Surrogate-model predictions:

Within ML-HSE06, La7Po8 (space group Fm-3m) is found to have a predicted energy band gap of 0.0 eV.
tetragonal HfTa2Nb4Fe8Ni45 (space group P4/mmm) was studied in ML-r2SCAN, where its bare plasma frequency ωpl equals 2.1 eV.
Within ML-r2SCAN, the (11-21) surface of hexagonal Lu5In3Au (space group P63/mcm) is found to have an E_surf of 1.2 J/m².
Within ML-r²SCAN+rVV10, amorphous Si45Y32N23 oxide (remark: a learned potential made the glass) is found to have an energy of formation from the elements of -3.0 eV/atom.
cubic calcium carbonate (space group Pm-3m) was studied in ML-r2SCAN, where its ε∞ equals 2.8.
Within ML-r²SCAN+rVV10 with HSE06 band edges, Cu3Au (111)/Mg-terminated KMgF3 (001) is found to have an n-type Schottky barrier of 4.9 eV.
Within ML-HSE06, the (0001) surface of trigonal RbCdZn2(BO3)2F (space group P-31c) (from the bulk band edges) is found to have an IP of 6.0 eV.
Within ML-r2SCAN, monoclinic C7H15NO4 (space group P21) is found to have an ε∞ of 2.4.
Within ML-r2SCAN, monoclinic CuCdV2O7 (space group C2) is found to have a ΔEf of -2.0 eV/atom.
Within ML-r²SCAN+rVV10 with HSE06 band edges, a film of cubic AgBr (100) on cubic CdO (100) is found to have a barrier height for holes going from the film to the substrate of 0.6 eV.
Within ML-r²SCAN+rVV10, amorphous As22Se18Te36S24 (remark: a learned potential made the glass) is found to have an energy of formation from the elements of 0.0 eV/atom.
a hexagonal Ru (0001)/InSe (0001) [P63/mmc] Schottky contact was studied in ML-r²SCAN+rVV10 with HSE06 band edges (remark: this method failed a lab check), where its n-type Schottky barrier equals 0.0 eV.
glassy Si0.79Lu0.16Al0.05O0.57N0.89 was studied in ML-r²SCAN+rVV10 (remark: a learned potential made the glass), where its E-modulus equals 167 GPa.
glassy Ge57Si35O8 (mass density 2.133 g cm⁻³) was studied in ML-r²SCAN+rVV10 (remark: a learned potential made the glass), where its E-modulus equals 96 GPa.
amorphous Ge32Ag18Nb45Se5 was studied in ML-r²SCAN with HSE06's shift (remark: a learned potential made the glass; this method failed a lab check), where its predicted Eg (Tauc) equals 2.2 eV.
monoclinic NaAgP2S6 (space group C2/m) was studied in an ML model of an optimally tuned hybrid with spin-orbit coupling, where its predicted energy band gap equals 3.4 eV.
Within ML-r²SCAN+rVV10 with HSE06 band edges, I-4 ZnIn2Se4(001) on P63mc AlN(10-10) is found to have a barrier height for holes going from the film to the substrate of 1.2 eV.
Within ML-r²SCAN+U, the (0001) surface of rhombohedral AlW(BO3)2 (space group R-3m) (from the bulk band edges) is found to have an IP of 5.5 eV.
Within ML-r2SCAN, a dilute Y impurity in tetragonal elemental tin (space group I41/amd) is found to have a solution energy relative to the elemental solute of -1.2 eV.
A neutral Ni monovacancy in cubic Ba3Ni4Ge4 (space group I-43m) (Ni-rich limit) was studied in ML-r2SCAN, where its E_form equals 0.8 eV.
Within ML-r²SCAN+rVV10, monoclinic La2YScSb4 (space group P2/m) is found to have a modulus of rigidity of 36 GPa.
Al and Au on each other's sites in Au2Al (space group Pnma) (charge: 0) was studied in ML-r2SCAN, where its ΔE for site exchange of a nearby atom pair equals 1.0 eV.
Within ML-r²SCAN+rVV10, the (102) surface of ScSiBi4 (space group P4/nmm) is found to have an E_surf of 0.5 J/m².
Within ML-r2SCAN, the (31-1) surface of monoclinic Pa2S5 (space group C2/c) is found to have an E_surf of 0.5 J/m².